Estimates for ideal, clean interfaces

1. PdTe(101̄0) [P6₃/mmc]/CaZrO₃(100) [Pnma]: estimated r2SCAN+rVV10 (remark: this method failed a lab check: work of separation) interface separation energy 0.64 J/m^2
2. Ga(010) on YAlO3(001) (orthorhombic perovskite structure): estimated r2SCAN+rVV10 (remark: this method failed a lab check: a work of adhesion's change between two substrates) work of interfacial separation per unit area 1.03 J/m^2
3. Sc₂C(0001) [P3̄m1]/MgH₂(110) [P4₂/mnm]: estimated r2SCAN+rVV10 (remark: this method failed a lab check: work of separation) interface separation energy 1.69 J/m^2
4. Cmcm Fe3Al2Si4(021) on P63mc InN(10-10): estimated r2SCAN+rVV10 (remark: this method failed a lab check: work of separation) interface separation energy 2.45 J/m^2
5. Pd₁₃Te₃(111) [Fd3̄m]/In(101) [I4/mmm]: estimated r2SCAN+rVV10 interface separation energy 2.95 J/m^2
6. PtSi(011)/Ag(001) interface: estimated r2SCAN+rVV10 (remark: this method has passed no lab check, and failed one on pairs that react) work of interfacial separation per unit area 2.17 J/m^2
7. SrF₂(110)/Cd(0001) interface: estimated r2SCAN+rVV10 (remark: this method failed a lab check: a work of adhesion's change between two substrates) work of interfacial separation per unit area 0.34 J/m^2
8. VIr₃(110) [Pm3̄m]/CrB(010) [Cmcm]: estimated r2SCAN+rVV10 interface separation energy 5.07 J/m^2
9. ZnGa₂O₄(100) [Fd3̄m]/SnF₃(100) [Fm3̄m]: estimated r2SCAN+rVV10 interface separation energy 1.47 J/m^2
10. Im-3m V(111) on P-3m1 CaMg2Sb2(0001): estimated r2SCAN+rVV10 (remark: this method failed a lab check: work of separation) interface separation energy 2.11 J/m^2
11. TaNi₂(001) [I4/mmm]/Ni(110) [Fm3̄m]: estimated r2SCAN+rVV10 interface separation energy 4.29 J/m^2
12. Hf₂Si(211) [I4/mcm]/Yb(100) [Fm3̄m]: estimated r2SCAN+rVV10 interface separation energy 2.1 J/m^2
13. LuS(100) [Fm3̄m]/WS₂(0001) [P6₃/mmc]: estimated r2SCAN+rVV10 (remark: this method failed a lab check: work of separation) interface separation energy 0.89 J/m^2
14. I4/mmm In(110) on I-42d AgAlTe2(110): estimated r2SCAN+rVV10 (remark: this method failed a lab check: work of separation) interface separation energy 0.53 J/m^2
15. ThP(100) [Fm3̄m]/TmIn₃(100) [Pm3̄m]: estimated r2SCAN+rVV10 interface separation energy 1.51 J/m^2
16. MnAs(101̄1) [P6₃/mmc]/Nb₃Ge(111) [Pm3̄n]: estimated r2SCAN+rVV10 interface separation energy 3 J/m^2
17. TaB₂(0001) [P6/mmm]/BiVO₄(111̄) [C2/c]: estimated r2SCAN+rVV10 (remark: this method failed a lab check: work of separation) interface separation energy 2.42 J/m^2
18. Mo₂C(010) [Pbcn]/RuAl(110) [Pm3̄m]: estimated r2SCAN+rVV10 interface separation energy 4.45 J/m^2
19. Ti₂GaC(0001) [P6₃/mmc]/CuS(0001) [P6₃/mmc]: estimated r2SCAN+rVV10 interface separation energy 4.91 J/m^2
20. In(101) [I4/mmm]/Ba₅Nb₄O₁₅(0001) [P3̄m1]: estimated r2SCAN+rVV10 (remark: this method failed a lab check: work of separation) interface separation energy 0.48 J/m^2
21. R3m GeTe(11-20) on P42/nmc ZrO2(001): estimated r2SCAN+rVV10 interface separation energy 0.35 J/m^2
22. Pm-3m HfRu(111) on R-3 NiTiO3(0001): estimated r2SCAN+rVV10 (remark: this method failed a lab check: work of separation) interface separation energy 2.42 J/m^2
23. Fm-3m Na2S(111) on Fm-3m K2S(111): estimated r2SCAN+rVV10 interface separation energy 0.28 J/m^2
24. CuMnAs(100) [P4/nmm]/CaMg₂As₂(0001) [P3̄m1]: estimated r2SCAN+rVV10 (remark: this method failed a lab check: work of separation) interface separation energy 1.21 J/m^2